Q: What does ML-r2SCAN+rVV10 give for the (331) surface of K6PbI8 (Fm-3m)?
A: The γ_surf is 0.23 J m⁻².